Neural-network predictions for known or invented materials

ML-r2SCAN+rVV10 gives a neutral Te vacancy in InPTe (P213) (Te-rich) an E_form of 1.29 eV.
ML-r2SCAN gives a neutral Rh monovacancy (V_Rh) in LiTiRhSi (F-43m) (Rh-rich) an E_form of 4.07 eV.